ML estimates for possibly hypothetical materials (not calculations).

Task: estimate the ML-r2SCAN+rVV10 with HSE06 band edges result for a film of Ir (111) on Bi2OS2 (001) (remark: this method failed a lab check).
Answer: n-type Schottky barrier -0.2 eV

Task: estimate the ML-r2SCAN+rVV10 with HSE06 band edges result for a film of cubic La (100) on BeAl2O4 (010) (remark: this method failed a lab check).
Answer: n-type Schottky barrier 2.9 eV

Q: What does ML-r2SCAN+rVV10 with HSE06 band edges give for Fm-3m Al(100) on P-3m1 HfS2(0001) (remark: this method failed a lab check)?
A: The n-type Schottky barrier is 0.2 eV.

Q: What does ML-r2SCAN+rVV10 with HSE06 band edges give for P63/mmc Ti2GaC(0001) on Fd-3m ZnCr2O4(110) (remark: this method failed a lab check)?
A: The n-type Schottky barrier is 1.9 eV.

Task: estimate the ML-r2SCAN+rVV10 with HSE06 band edges result for a film of ScAl3 (111) on SrBi2Ta2O9 (100) (remark: this method failed a lab check).
Answer: n-type Schottky barrier 0.6 eV

Q: What does ML-r2SCAN+rVV10 with HSE06 band edges give for a film of PtCoO2 (11-20) on perovskite CaSnO3 (001) (remark: this method failed a lab check)?
A: The n-type Schottky barrier is 1.4 eV.

Q: What does ML-r2SCAN+rVV10 with HSE06 band edges give for a film of Zr3AlN (001) on Bi2S3 (100) (remark: this method failed a lab check)?
A: The n-type Schottky barrier is 0.0 eV.

Q: What does ML-r2SCAN+rVV10 with HSE06 band edges give for a film of TaAs2 (100) on IrF3 (01-12) (remark: this method failed a lab check)?
A: The n-type Schottky barrier is 2.2 eV.

Q: What does ML-r2SCAN+rVV10 with HSE06 band edges give for a film of Be (0001) on tetragonal ZrO2 (101) (remark: this method failed a lab check)?
A: The n-type Schottky barrier is 1.4 eV.

Q: What does ML-r2SCAN+rVV10 with HSE06 band edges give for a film of TiW (111) [bcc (111)] on WS2 (0001) (remark: this method failed a lab check)?
A: The n-type Schottky barrier is 0.6 eV.

Task: estimate the ML-r2SCAN+rVV10 with HSE06 band edges result for a film of PtIn2 (111) on BAs (110) (remark: this method failed a lab check).
Answer: n-type Schottky barrier 1.5 eV

Task: estimate the ML-r2SCAN+rVV10 with HSE06 band edges result for a film of TiTe2 (0001) on AlAs (111)A (remark: this method failed a lab check).
Answer: n-type Schottky barrier 1.5 eV

Q: What does ML-r2SCAN+rVV10 with HSE06 band edges give for a film of Cu (100) on CaCN2 (01-12) (remark: this method failed a lab check)?
A: The n-type Schottky barrier is 2.4 eV.

Q: What does ML-r2SCAN+rVV10 with HSE06 band edges give for a film of Rh (110) on Ba2CaWO6 (001) (remark: this method failed a lab check)?
A: The n-type Schottky barrier is 1.3 eV.

Task: estimate the ML-r2SCAN+rVV10 with HSE06 band edges result for a film of ZrC (100) on ZnRh2O4 (100) (remark: this method failed a lab check).
Answer: n-type Schottky barrier 1.5 eV

Task: estimate the ML-r2SCAN+rVV10 with HSE06 band edges result for a film of In (110) on ScTaO4 (010) (remark: this method failed a lab check).
Answer: n-type Schottky barrier 1.4 eV